Predictions of a model fitted to DFT for real and hypothetical materials (not first-principles results).

ML-r2SCAN with HSE06 band edges run on YZn3 on top of ZnO(0001) (remark: this method failed a lab check) finished: ΦBn = -0.84 eV